{"formula": "Na2RbBiBr6", "sg": "P41", "xc": "ML-r2SCAN+rVV10 shifted to the HSE06 gap", "optical anisotropy Δn in the long-wavelength limit": 0.0100}
{"formula": "Na2Ag2Sn3HgSe5S2", "sg": "C2", "xc": "ML-r2SCAN shifted to the HSE06 gap", "optical anisotropy Δn in the long-wavelength limit": 0.252}
{"formula": "Ge2Cu2Hf3Se8", "sg": "C2/m", "xc": "ML-r2SCAN+rVV10 shifted to the HSE06 gap", "optical anisotropy Δn in the long-wavelength limit": 0.33}
{"formula": "orthorhombic rubidium copper zirconium selenide RbCuZrSe3", "sg": "No. 63", "xc": "ML-r2SCAN shifted to the HSE06 gap", "optical anisotropy Δn in the long-wavelength limit": 0.64}
{"formula": "monoclinic rubidium strontium vanadium fluoride RbSrVF6", "sg": "No. 9", "xc": "ML-r2SCAN+U shifted to the HSE06 gap", "optical anisotropy Δn in the long-wavelength limit": 0.0207}
{"formula": "EuZnAsH", "sg": "P3m1", "xc": "ML-r2SCAN shifted to the HSE06 gap", "optical anisotropy Δn in the long-wavelength limit": 0.186}
{"formula": "monoclinic RuAsTe", "sg": "No. 14", "xc": "ML-r2SCAN shifted to the HSE06 gap+SOC", "optical anisotropy Δn in the long-wavelength limit": 0.238}
{"formula": "tetragonal strontium actinium telluride SrAc2Te4", "sg": "No. 122", "xc": "ML-r2SCAN+rVV10 shifted to the HSE06 gap", "optical anisotropy Δn in the long-wavelength limit": 0.0191}
{"formula": "SrCoF5", "sg": "P21/c", "xc": "ML-r2SCAN+U shifted to the HSE06 gap", "optical anisotropy Δn in the long-wavelength limit": 0.054}
{"formula": "orthorhombic calcium lutetium selenide CaLuSe3", "sg": "No. 19", "xc": "ML-r2SCAN+rVV10 shifted to the HSE06 gap", "optical anisotropy Δn in the long-wavelength limit": 0.47}
{"formula": "orthorhombic copper gallium sulfide CuGaS2", "sg": "No. 31", "xc": "ML-r2SCAN shifted to the HSE06 gap", "optical anisotropy Δn in the long-wavelength limit": 0.142}
{"formula": "monoclinic potassium gadolinium molybdenum oxide KGdMo2O8", "sg": "No. 13", "xc": "ML-r2SCAN shifted to the HSE06 gap", "optical anisotropy Δn in the long-wavelength limit": 0.052}
{"formula": "monoclinic Ag2HgGeSe2S2", "sg": "No. 5", "xc": "ML-r2SCAN shifted to the HSE06 gap", "optical anisotropy Δn in the long-wavelength limit": 0.115}
{"formula": "CsKSnTe3", "sg": "P-1", "xc": "ML-r2SCAN+rVV10 shifted to the HSE06 gap", "optical anisotropy Δn in the long-wavelength limit": 0.211}
{"formula": "monoclinic C8H14V2F5", "sg": "No. 9", "xc": "ML-r2SCAN+rVV10 shifted to the HSE06 gap", "optical anisotropy Δn in the long-wavelength limit": 0.093}
{"formula": "monoclinic lithium cerium neptunium oxide Li2CeNpO6", "sg": "No. 14", "xc": "ML-r2SCAN shifted to the HSE06 gap+SOC", "optical anisotropy Δn in the long-wavelength limit": 0.041}